Formula & Space group & Functional & Result \\
\hline
NbMoNi & Cmcm & ML-r²SCAN, from the Fermi surface & average plasma frequency 4.2 eV \\
Hf2TiC3 & P-3m1, trigonal & ML-r2SCAN meta-GGA & ħω_p (r²SCAN) 3.7 eV \\
MgAg4Au4 & I4/mmm, tetragonal & ML-r2SCAN meta-GGA & plasma frequency ω_p 7.4 eV \\
Ho2Cu2In & P4/mbm, tetragonal & ML-r2SCAN meta-GGA & plasma frequency ω_p 4.0 eV \\
MgNb3Ir4 & P4/mmm, tetragonal & ML-r2SCAN meta-GGA & plasma frequency ω_p 6.3 eV \\
Ti5Mg4Ru & P-42m & ML-r2SCAN meta-GGA & plasma frequency ω_p 2.3 eV \\
LaCuGa3 & I-4m2, tetragonal & ML-r2SCAN meta-GGA & plasma frequency ω_p 4.6 eV \\
Fe2IrGa & P6_3/m, hexagonal & ML-r2SCAN meta-GGA & plasma frequency ω_p 4.2 eV \\
Ti5Cd2Ga5 & C2/m, monoclinic & ML-r2SCAN meta-GGA & plasma frequency ω_p 2.1 eV \\
In3Ni4Ge2S10 & Fd-3m, cubic & ML-r²SCAN+rVV10 & plasma frequency ω_p 1.3 eV \\
Zr7ReN8 & Fm-3m, cubic & ML-r2SCAN meta-GGA & plasma frequency ω_p 5.6 eV \\
Ba2Cu3AuGa4 & P63/mmc & ML-r2SCAN meta-GGA & plasma frequency ω_p 4.4 eV \\
Ca4MnAl3ZnSi3 & R3m, rhombohedral & ML-r²SCAN, from the Fermi surface & average plasma frequency 2.5 eV \\
Ta10Nb5Te12 & P3 & an ML model of the bands' velocities (r²SCAN, with PBEsol's spin-orbit correction) & ħω_p (r²SCAN) 1.5 eV \\
Sr8RhPd2 & C2/m, monoclinic & ML-r²SCAN+rVV10, from the Fermi surface & average plasma frequency 2.2 eV \\
Sc2PdZn3 & Fmmm, orthorhombic & ML-r2SCAN meta-GGA & plasma frequency ω_p 4.5 eV \\
SrIn12CoRh2 & I4/m, tetragonal & ML-r2SCAN meta-GGA & plasma frequency ω_p 3.2 eV \\
Ti2VNi12Sb5 & Pmmn, orthorhombic & ML-r2SCAN meta-GGA & plasma frequency ω_p 2.0 eV \\
YCu2Al3 & C2/m, monoclinic & ML-r2SCAN meta-GGA & plasma frequency ω_p 4.1 eV \\
NiRuZnSn & F-43m, cubic & ML-r2SCAN meta-GGA & plasma frequency ω_p 5.1 eV \\
Y2CoPdAl4 & Ama2, orthorhombic & ML-r2SCAN meta-GGA & plasma frequency ω_p 3.3 eV \\
Fe4Pt & R-3m, rhombohedral & ML-r2SCAN meta-GGA & plasma frequency ω_p 6.0 eV \\
La2Pt2Sn & P4/mbm, tetragonal & ML-r2SCAN meta-GGA & plasma frequency ω_p 3.9 eV \\
Nb2Co & I4/mmm & ML-r2SCAN meta-GGA & plasma frequency ω_p 4.7 eV \\